Estimated by a model fitted to DFT

[surrogate r2SCAN+rVV10] tetragonal TaP(101) on tetragonal Ti5Si4(100): work of separation per unit area = 3.8 J/m^2
[surrogate r2SCAN+rVV10] tetragonal RuO2(100) on hexagonal Ti2InN(10-10): work of separation per unit area = 2.7 J/m^2
[surrogate r2SCAN+rVV10] cubic TiC(100) on cubic Mg3NF3(100) (remark: this method failed a lab check: work of separation): work of separation per unit area = 2.2 J/m^2
[surrogate r2SCAN+rVV10] P63/mcm Zr5Si3(10-10) on Pm-3m ScRh3(110): work of separation per unit area = 5.3 J/m^2
[surrogate r2SCAN+rVV10] P63/mmc Re(0001) on I41md TaP(001): work of separation per unit area = 5.4 J/m^2
[surrogate r2SCAN+rVV10] Pm-3m Ti3InN(100) on Pmn21 AgCd2GaS4(100) (remark: this method failed a lab check: work of separation): work of separation per unit area = 2 J/m^2
[surrogate r2SCAN+rVV10] Pnma Ru2Si(010) on Pna21 LiB3O5(100) (remark: this method failed a lab check: work of separation): work of separation per unit area = 0.8 J/m^2
[surrogate r2SCAN+rVV10] orthorhombic NbB(001) on hexagonal ZrB2(0001): work of separation per unit area = 5.2 J/m^2
[surrogate r2SCAN+rVV10] trigonal TiSe2(0001) on orthorhombic IrGe(001): work of separation per unit area = 0.8 J/m^2
[surrogate r2SCAN+rVV10] Be(0001)–orthorhombic perovskite-structured CaTiO3(100) interface (remark: this method failed a lab check: a work of adhesion's change between two substrates): interface separation energy = 1.1 J/m^2
[surrogate r2SCAN+rVV10] trigonal HfTe2(0001) on orthorhombic BaCO3(100) (remark: this method failed a lab check: work of separation): work of separation per unit area = 0.3 J/m^2
[surrogate r2SCAN+rVV10] hexagonal Re(0001) on orthorhombic Ni2Si(100): work of separation per unit area = 4.4 J/m^2
[surrogate r2SCAN+rVV10] tetragonal HfO2(001) on orthorhombic BiGaO3(100): work of separation per unit area = 1.5 J/m^2
[surrogate r2SCAN+rVV10] NiAl(110)–Ta-terminated TaN(0001) (ε-TaN type) interface (remark: this method has passed no lab check, and failed one on pairs that react): interface separation energy = 5 J/m^2
[surrogate r2SCAN+rVV10] hexagonal Dy(10-10) on rhombohedral RbLuS2(10-14) (remark: this method failed a lab check: work of separation): work of separation per unit area = 1 J/m^2
[surrogate r2SCAN+rVV10] Fm-3m ThP(100) on P213 ZrOS(100) (remark: this method failed a lab check: work of separation): work of separation per unit area = 2 J/m^2
[surrogate r2SCAN+rVV10] hexagonal PtSb(10-10) on monoclinic HgCdO2(11-1) (remark: this method failed a lab check: work of separation): work of separation per unit area = 0.7 J/m^2
[surrogate r2SCAN+rVV10] cubic CoGa(110) on orthorhombic Ru5Si3(100): work of separation per unit area = 3.7 J/m^2
[surrogate r2SCAN+rVV10] orthorhombic TiP2S6(100) on tetragonal Cu2ZnSnS4(100): work of separation per unit area = 0.6 J/m^2
[surrogate r2SCAN+rVV10] cubic Ar(100) on rhombohedral LaAlO3(10-14): work of separation per unit area = 0.2 J/m^2
[surrogate r2SCAN+rVV10] W(111) [Im-3m] on rhombohedral Pt2Te3(0001): work of separation per unit area = 2 J/m^2
[surrogate r2SCAN+rVV10] hexagonal Ti2GaN(0001) on rhombohedral Sb(0001): work of separation per unit area = 2.1 J/m^2
[surrogate r2SCAN+rVV10] Pm-3m CoGa(110) on Pnma LaAsTe(001) (remark: this method failed a lab check: work of separation): work of separation per unit area = 1.4 J/m^2
[surrogate r2SCAN+rVV10] monoclinic Cu6Sn5(001) on cubic Rh2P(100): work of separation per unit area = 3.4 J/m^2